The numbers that follow are not calculations or measurements: all are machine-learned estimates of what the specified method would give. Some random noise has been added.

The ML-predicted r2SCAN value of the segregation energy for a substitutional Be atom located at the Si(001)/amorphous B0.9Hf0.1O1.55 boundary (remark: an idealized interface; a learned potential made the glass) is -0.8 eV.
If ML-predicted r2SCAN is used for the Ni(001)/tetragonal zirconia-type ZrO2(101) boundary decorated with Mg at a coverage of 0.80 ML (remark: not checked against measurements), the resulting work of adhesion (energy per area to part the interface into relaxed surfaces, leaving the impurity where the energy is lower) is about 0.7 J/m2.
The trap binding energy (last interstitial only, all species neutral, positive if trapped) obtained with ML-predicted HSE06 for an extra Zn atom between lattice sites attached to a vacancy whose nearest neighbours include two C in Ge (Fd-3m) is about 4.6 eV.
The table lists the ML-predicted HSE06 neutral binding energy (referenced to the two isolated neutral defects, positive if pairing is favoured) for Li occupying one Zn site immediately neighbouring an interstitial Pd atom in ZnO (P63mc) as about 2.93 eV.
Our ML-predicted HSE06 estimate of the binding energy of the added interstitial for an extra Zr atom between lattice sites bound to the vacancy-dopant cluster Ga3V in Si (Fd-3m) (remark: all defects neutral) is about 1.8 eV.
Note that the ML-predicted r2SCAN interfacial work of separation (both surfaces relaxed, impurity retained by the one that binds it more strongly) for the interface between V(110) and rhombohedral oxyfluoride-type YOF(0001) containing 2.0 atoms/nm² of H (remark: not checked against measurements) is about 0.7 J/m².
Here the attachment energy (one extra neutral interstitial joining a neutral cluster, positive if bound) for interstitial C held at a vacancy with four As on neighbouring lattice sites in silicon is given by ML-predicted HSE06 as 0.0 eV.
Note on a vacancy decorated with four Si on adjacent substitutional sites in Ge after capturing the W_i defect: interstitial trapping energy (energy before capture minus energy after, neutral charge states throughout) with ML-predicted HSE06 is about 4.1 eV.
